Learned estimates of DFT results for possibly hypothetical materials (not calculations)

Task: estimate the ML-r2SCAN+rVV10 result for Y8Ga6Te2WAu2 (C2).
Answer: formation energy from the elements -0.86 eV/atom